The numbers that follow are not calculations or measurements: all are machine-learned estimates of what the specified method would give. Some random noise has been added.

The binding energy for a complex of an empty Te lattice site and the Fe_Zn substitutional defect at nearest-neighbour separation in zinc-blende ZnTe (remark: all defects neutral), according to ML-HSE06, is 0.2 eV.
For a system consisting of a single Mo vacancy in the first coordination shell of P at a site normally held by Te in monolayer MoTe2 (remark: all defects neutral), the ML-HSE06 defect-defect binding energy is about 0.5 eV.
The short answer is that the ML-HSE06 neutral-pair binding energy (positive when the pair is more stable than its separate neutral parts) for a single Y atom replacing Ce adjacent to As substituting for Ce in fluorite CeO2 is 0.6 eV.
At the ML-HSE06 level, the binding energy (cost of moving the two defects far apart, all species neutral) for a single Te atom replacing C and an interstitial Al atom on neighbouring sites in 3C-SiC is about -0.88 eV.
ML-HSE06 predicts the neutral-pair binding energy (positive when the pair is more stable than its separate neutral parts) for the Cl_i defect paired with Au at a site normally held by B at nearest-neighbour distance in zinc-blende BAs to be 0.95 eV.
The entry for an overlayer of Pb(001) on Ta-ended TaB2(0001) (aluminium diboride structure) with 4.0e14 S atoms per square centimetre at the buried interface (remark: this method has passed no lab check, and failed one on pairs that react) records the ML-r2SCAN+rVV10 relaxed adhesion energy (work per area to split the interface, minimized over which surface keeps the impurity) as about 1.3 J/m2.
Turning to an interface holding N impurities at 3.8e14 cm⁻² between Cd(0001) and B-ended ZrB2(0001) (aluminium diboride structure) (remark: this method has passed no lab check, and failed one on pairs that react), the ML-r2SCAN+rVV10 relaxed film-substrate work of separation amounts to about 1.2 J/m2.
When Si substituting for N and substitutional Y on the Ga site on neighbouring sites in GaN (P63mc) is treated with ML-HSE06, the complex binding energy (sum of the two neutral formation energies minus that of the neutral pair) is -0.01 eV.
ML-HSE06 binding energy (separated minus paired, all defects neutral) for an extra Pd atom on the monolayer immediately neighbouring an added Mn atom on top of the layer in monolayer MoS2: 2.0 eV.
For the work of separation for Ag(111) on W-ended tungsten carbide-type WC(0001) with N at 11.7 atoms per nm² trapped beneath the film (remark: not checked against measurements), the ML-r2SCAN value is about 1.7 J/m2.
ML-HSE06 | a dopant-vacancy complex of composition Mg4V in Si with an interstitial Ta atom attached (remark: all defects neutral) | stepwise interstitial binding energy | 2.7 eV
